Formula, Functional, Remark, low-frequency dielectric constant
amorphous B56Ti35Mg9 oxide, ML-r2SCAN, a learned potential made the glass, 10
a-GeSbSe (atomic ratio Ge:Sb:Se = 8:17:75), ML-r2SCAN, a learned potential made the glass, 15